Estimates, from a fitted model

# ML-estimated band gap energy [electronvolts]; ML-estimated Debye temperature [K]; ML-estimated bulk modulus [GPa]; ML-estimated heat conductivity [W/(m K)]; ML-estimated shear modulus [GPa]
Zn0.93Ca0.07O: 3.3, 410, 130, 9.9, 39.6
MnCuSF (P4/nmm): 2.5, 310, 80, 2.22, 30.8
TlNi2Sn2Br9: 2.1, 140, 18, 0.52, 9.7
Al0.9Ga0.1As0.2Sb0.8: 1.5, 300, 60, 9.2, 32.1
cubic Ag2TeO4 (Fd-3m): 2.1, 210, 80, 1.66, 17.6
Ca3MoO6: 2.9, 500, 120, 2.91, 60
In0.477Sr0.053Ga0.37Al0.1As: 1.0, 270, 65, 3.21, 32.4
ZnCr2O2.76Se1.24: 2.0, 410, 140, 4.19, 57
Zr0.952CuS0.952N0.952Br0.048: 2.2, 380, 120, 3.41, 54
monoclinic Ce2Mo7Br2Se17 (P2/c): 0.66, 220, 48, 1.87, 26.6
RbNdSnTe4: 1.0, 130, 17, 0.57, 9.8
Cs2VAgO4: 2.9, 190, 34, 0.77, 11.3
ZnH3.25Cs0.75C2O6: 4.1, 300, 27, 1.30, 15.2
EuZnGa2S5: 2.7, 280, 49, 1.52, 25.8
Si8H3NF5: 3.4, 320, 21, 3.55, 14.3
Li0.44Na0.56MgP: 2.1, 470, 45, 4.09, 32.8